Surrogate-model predictions

According to estimated HSE06, the first-neighbour pair formed by Cu on the Ti sublattice and substitutional Be on the Ti site in anatase TiO2 has a binding energy (positive if they attract) (between neutral defects) of 1.05 eV. At the estimated HSE06 level, Y in place of one Al atom beside I on the N site in wurtzite AlN (remark: shallow levels aren't counted) shows a thermodynamic charge transition level (+2/+1) from the valence band of 4.31 eV. According to surrogate HSE06, an extra Li atom between lattice sites paired with the Si_C substitutional defect at nearest-neighbour distance in diamond has a complex binding energy, Si_C(0) + Li_i(0) → Si_C–Li_i(0) of 0.49 eV. At the estimated HSE06 level, Ti on In's site next to a vacancy of Ga in In0.5Ga0.5As, with In and Ga in alternate (001) planes (the real alloy is mostly random) shows a binding energy (positive if they attract) (Ti_In(+1) + v_Ga(-1) → Ti_In–v_Ga(0)) of 0.42 eV. According to ML-HSE06, a vacancy on the Hf site beside substitutional In on the Hf sublattice in monoclinic HfO2 has a binding energy with the Fermi level at the host's own trapped hole's level of 0.46 eV. According to ML-estimated HSE06, the nearest-neighbour configuration of the Te_Ge substitutional defect and interstitial Na in diamond-cubic Ge (space group Fd-3m) has a binding energy at E_F = the conduction band's bottom of 0.13 eV. According to estimated HSE06, O at an interstitial site directly beside Se substituting for O in θ-Al2O3 has a pair binding energy (Se_O(+2) + O_i(+1) → Se_O–O_i(+3)) of 1.6 eV. At the estimated HSE06 level, the Cl_O-K_i pair in α-BeO (remark: shallow levels aren't counted) shows a transition level above valence band (0/-2) of 8.79 eV. At the ML-estimated r2SCAN level, interstitial As diffusion in YF3 (space group Pnma) (orthorhombic, charge +5) shows a long-range migration barrier of 2.12 eV. According to ML-estimated r2SCAN, interstitial I, q = +1 in GeO2 (α-quartz) has an energy barrier for diffusion (excluding formation) of 0.85 eV. According to ML-predicted r2SCAN, N_int(+1) in LaAlO3 (space group R-3c) (rhombohedral) has a rate-limiting migration barrier of 1.97 eV. According to ML-HSE06, Ta migration by the interstitial mechanism in HfSiO4 (space group I41/amd) (zircon-type, charge 0) has a migration barrier of 0.69 eV.